Compound, Symmetry, System, Method, Remark, Result
orthorhombic Be2GaGeSiN5, "C222, orthorhombic", V_Si defect, ML-hybrid DFT (HSE06), further charges may be stable, (0/+) defect level above the top of the valence band 1.95 eV
orthorhombic Zn3AlAsSe3, "C222_1, orthorhombic", (010) surface plane, ML-r2SCAN+rVV10, -, surface energy γ 0.59 J/m^2
trigonal Y3As2Te, "P-3m1, trigonal", (10-13) surface plane, ML-r2SCAN+rVV10, -, surface energy γ 0.99 J/m^2
"amorphous SiO2/HfO2 with a mixed-oxide dipole layer (75% P, 25% U)", -, -, ML-DFT (r2SCAN), a learned potential made the glass; this method failed a lab check; the HfO2 is largely crystalline, change in threshold voltage -0.533 V
trigonal Ga16CuNiPd3Pt3, "P3m1, trigonal", (11-21) surface plane, ML-DFT (r2SCAN), -, surface energy γ 1.05 J/m^2
amorphous La0.55Si0.41Mg0.04O1.685, -, -, ML-DFT (r2SCAN), a learned potential made the glass, ΔE_f -3.42 eV/atom
monoclinic C10H18N2O2, "C2/c, monoclinic", -, ML-r2SCAN+rVV10, -, valence-band hole effective mass 7.2 mₑ
Ge8Te7Se, R3m, "Ga on Ge's site, in the growth that favours it most", ML-r2SCAN+rVV10 with HSE06 band edges, further charges may be stable, energy of defect formation with the Fermi level at the gap centre 0.53 eV